## Mg3Cd2As4Rh2O17 (space group P1, #1)
ML-HSE06 results
predicted band gap: 2.95 eV

## AuK4O4 (space group P42/nmc, #137)
ML-HSE06 results
predicted band gap: 1.00 eV

## PbB2O4 (space group P2/c)
ML-HSE06 results
predicted band gap: 4.74 eV

## LiGdTeSe (space group P1)
ML-HSE06 results
predicted band gap: 2.01 eV

## AlTlO2 (space group C2, #5)
ML-DD-RSH-CAM with spin-orbit coupling results
predicted band gap: 3.76 eV

## Rh2InYO6 (space group Pmc21, #26)
ML-GW (G0W0@r2SCAN) results
predicted band gap: 1.88 eV

## Ag5Y5Sr3Ba2Te10Se5 (space group P-1, #2)
ML-HSE06 results
predicted band gap: 1.56 eV

## Ir2Ga2InMnBa2 (space group Cmm2, #35)
ML-HSE06 results
predicted band gap: 0.00 eV

## FeAl7Sc8O24 (space group Cmc21, #36)
ML-HSE06 results
predicted band gap: 4.24 eV

## V8RuCu7O32 (space group C2/m, #12)
ML-HSE06 results
predicted band gap: 0.80 eV

## Al2CuLi3O4F2 (space group R-3m, #166)
ML-HSE06 results
predicted band gap: 4.07 eV

## Dy16H14N2Sn3 (space group P-1, #2)
ML-HSE06 results
remark: 4f levels left out
predicted band gap: 0.00 eV

## PdRb6Ge4Cl24 (space group Cm, #8)
ML-HSE06 results
predicted band gap: 2.92 eV

## CsSr2Mg8Fe2Cl8 (space group Cm)
ML-HSE06 results
predicted band gap: 0.33 eV

## HfZrTl3SbPbO9 (space group C222, #21)
ML-HSE06 results
predicted band gap: 2.61 eV

## BaHCl3 (space group P1)
ML-HSE06 results
predicted band gap: 6.60 eV

## HfP2O7 (space group P21, #4)
ML-HSE06 results
predicted band gap: 7.35 eV

## BiLiCl4 (space group P2/c, #13)
ML-G0W0 with spin-orbit coupling results
predicted band gap: 4.61 eV

## InCsI2 (space group R-3m, #166)
ML-HSE06 results
predicted band gap: 3.13 eV

## La2SeI2 (space group R-3m)
ML-HSE06 results
predicted band gap: 0.00 eV

## Dy2Hf3Si2SnGe3O21 (space group P1, #1)
ML-DD-RSH-CAM results
remark: 4f levels left out
predicted band gap: 7.29 eV

## HfPdSr2O5 (space group P4/mmm, #123)
ML-HSE06 results
predicted band gap: 2.64 eV

## SrCaW2O8 (space group C2/m)
ML-HSE06 results
predicted band gap: 5.82 eV

## LaScTe2Se2 (space group C2)
ML-HSE06 results
predicted band gap: 0.86 eV